Output of a DFT surrogate for materials that may not exist.

Crystal, Space group, Theory, low-frequency dielectric constant
C13H23BrO, P21, ML-r2SCAN+rVV10 and HSE06, 3.6
La3Nd6Nb2VO21, C2, ML-DFT (r2SCAN), 20
CoSO3·H2O, P21/c, ML-r2SCAN+U+rVV10 and HSE06, 6.1
CaCdZnF6, P-31c, ML-r2SCAN+U and HSE06, 7